ML estimates for possibly hypothetical materials

We ran ML-DFT-r2SCAN on Zn$_{4}$Co$_{4}$Nb in I4/mmm, no. 139 and found that its predicted bandgap energy is 0.0 eV.

When the (111) surface of Y2Zr3Rh2 in C2/m is calculated with ML-DFT-r2SCAN, the F adsorption energy (r2SCAN) is -3.2 eV.

When F$\bar{4}$3m GaP(110) with an Im$\bar{3}$m Nb(110) overlayer is calculated with ML-r2SCAN+rVV10 with HSE06 band edges (remark: this method failed a lab check), the Schottky barrier height for electrons is 1.0 eV.

When TiGe$_{2}$O$_{6}$ in C2/c, no. 15 is calculated with ML-DFT-r2SCAN, the low-frequency dielectric constant is 12.

When a neutral missing strontium atom (v$_{Sr}$) in Mn$_{5}$RhSr$_{3}$ in P$\bar{6}$2m, no. 189 (Sr-rich) is calculated with ML-DFT-r2SCAN, the formation enthalpy is 1.6 eV.

When I4/mmm Ca$_{4}$P$_{2}$O(001)/I4/mmm Ca$_{2}$ZnN$_{2}$(001) is calculated with ML-r2SCAN+rVV10 (remark: this method failed a lab check), the work of separation per unit area is 0.9 J m⁻².

When Y$_{6}$CAs$_{5}$ in C2/m, no. 12 is calculated with ML-DFT-r2SCAN, the formation energy is -1.5 eV/atom.

We ran ML-r2SCAN+rVV10 on the interface between Ce(001) and TaN-ended Ta$_{2}$N(11$\bar{2}$1) (ε-Fe2N type) (remark: this method failed a lab check) and found that its interface separation energy is 3.2 J m⁻².